Approximate values from a learned model for possibly hypothetical materials (not calculations):

When a (10-11)-oriented surface of rhombohedral PbMgF<sub>6</sub> (space group R-3m, #166) is calculated with ML-r2SCAN+rVV10, the ionization potential (IP) is 9.87 eV.

When a (11-20)-oriented surface of rhombohedral Sc(H<sub>2</sub>PO<sub>4</sub>)<sub>3</sub> (scandium dihydrogen phosphate) (space group R3c, #161) is calculated with ML-r2SCAN+rVV10, the ionization potential (IP) is 7.61 eV.